In2Cu2Ru (Cmmm); ML-r²SCAN; estimated band-gap energy 0.0 eV
Ta2CuSr3O9 (#12); ML-r²SCAN; estimated band-gap energy 1.1 eV
SrAuSnF7 (P1); ML-r²SCAN; estimated band-gap energy 1.6 eV
Cu3Ni2Y (#191); ML-r²SCAN; estimated band-gap energy 0.0 eV